Surrogate-model predictions:

ML-r2SCAN meta-GGA run on monoclinic SrCa7Si2WN10 in Pm, no. 6, temperature: 300 K finished: lattice thermal conductivity κ_pure of isotopically pure material = 2.67 W/m·K
ML-r2SCAN meta-GGA run on monoclinic VCaNaO4 in P2_1/m, no. 11 finished: effective mass of a hole (m*h) = 4.6 m_0
ML-r2SCAN meta-GGA run on W-Mg-Mo glass (17 at.% Mg and 16 at.% Mo, balance W) (remark: a learned potential made the glass; the modulus is about 15% above a fully relaxed glass's) finished: elastic modulus = 164 GPa
ML-r2SCAN+U run on monoclinic MnBi3O7 in P2_1, no. 4, one bismuth and one manganese atom with their lattice sites swapped, charge: 0 finished: formation energy of a pair of neighbouring anti-site defects = 1.15 eV